Formula; Method; Remark; Ec − EF at the interface [eV]
GaP(001)–Ga interface; ML-r2SCAN with HSE06 band edges; this method failed a lab check; 1.33